crystal, theory, remark, density [g/cm³]
"ZnO–SnO2–Ga2O3–Al2O3 glass (74.3 mol% ZnO, 16.4 mol% SnO2, 4.9 mol% Ga2O3, 4.4 mol% Al2O3)", ML-r²SCAN+rVV10, a learned potential made the glass, 5.6